# ML estimates for real and hypothetical materials (not first-principles results)

We ran ML-r2SCAN with HSE06 band edges on a VPd3/Ge (110) Schottky contact (remark: this method failed a lab check) and found that its electron barrier is 0.63 eV.
We ran ML-HSE06 with spin–orbit coupling on InAs0.0625P0.9375/InAs0.9375Sb0.0625 on InP(001) (remark: this method failed a lab check) and found that its hole barrier from the first layer into the second is -0.64 eV.